Estimated by a model fitted to DFT

Calculations on the H(i)–Sn(Ti) center in anatase (TiO2) with ML-HSE yield a binding energy (positive if they attract) (Fermi level at the conduction band's bottom) of 0.01 eV.
With ML-estimated HSE, we obtain for the H(i)–Mg(Hf) center in ordered Hf0.5Zr0.5O2 (space group #7) (chemically ordered alloy) a binding energy (positive if they attract) (Fermi level at the host's own trapped hole's level) of 0.37 eV.
With surrogate HSE, we obtain for the Sb(Ga)–N(As) center in zinc-blende GaAs a binding energy (positive if they attract) (N_As(0) + Sb_Ga(+2) + e⁻ → N_As–Sb_Ga(+1)) of 0.38 eV.
With ML-predicted HSE, we obtain for the Na(i)–Cu(i) center in bixbyite In2O3 (space group #206) a binding energy (positive if they attract) (Cu_i(+2) + Na_i(+1) → Cu_i–Na_i(+3)) of -0.56 eV.
With ML-predicted HSE, we obtain for the Nb(Zn)–Hf(Zn) center in B4 ZnO a binding energy (positive if they attract) (Hf_Zn(+2) + Nb_Zn(+2) → Hf_Zn–Nb_Zn(+4)) of -1.64 eV.
With surrogate HSE, we obtain for the I(Te)–Br(Te) center in zinc-blende CdTe (space group #216) a binding energy (positive if they attract) (Br_Te(+1) + I_Te(+1) → Br_Te–I_Te(+2)) of -0.18 eV.
Calculations on the Sb(C)–Cl(C) center in 3C-SiC (space group #216) with estimated HSE yield a binding energy (positive if they attract) (Fermi level at the valence band's top) of -1.32 eV.
With surrogate HSE, we obtain for C on N's site next to Lu on Al's site in wurtzite AlN (space group P63mc) a binding energy (positive if they attract) (C_N(-1) + Lu_Al(0) → C_N–Lu_Al(-1)) of -0.12 eV.
Calculations on Al on W's site next to Br on Se's site in 2H-WSe2 (space group P63/mmc) with ML-estimated HSE yield a binding energy (positive if they attract) (between neutral defects) of 2.06 eV.
With surrogate HSE, we obtain for the Zn(Si)–O(N) center in beta-Si3N4 a binding energy (positive if they attract) (O_N(-1) + Zn_Si(-2) → O_N–Zn_Si(-3)) of -0.65 eV.
Calculations on Li on La's site next to Sr on La's site in hexagonal La2O3 (space group P-3m1) with estimated HSE yield a binding energy (positive if they attract) (between neutral defects) of 0.8 eV.
Calculations on P on Ge's site next to Sn on Ge's site in α-quartz GeO2 (space group P3121) with ML-estimated HSE yield a binding energy (positive if they attract) (between neutral defects) of 0.2 eV.
With ML-estimated HSE, we obtain for the Si(i)–N(i) center in diamond cubic Si a binding energy (positive if they attract) (Fermi level at mid-gap) of 3.37 eV.
With ML-estimated HSE, we obtain for W on Y's site next to a vacancy of Y in cubic Y2O3 (space group Ia-3) a binding energy (positive if they attract) (between neutral defects) of 7.36 eV.
Calculations on the vanadium interstitial neighboring Cd incorporated on the In sublattice in InGaZnO4 (space group #10) (chemically ordered alloy) with ML-predicted HSE yield a binding energy (positive if they attract) (Cd_In(-1) + vanadium_i(+2) → Cd_In–vanadium_i(+1)) of 1.16 eV.
With ML-predicted HSE, we obtain for the Zr(La)–B(Al) center in rhombohedral LaAlO3 a binding energy (positive if they attract) (B_Al(0) + Zr_La(0) + e⁻ → B_Al–Zr_La(-1)) of 0.19 eV.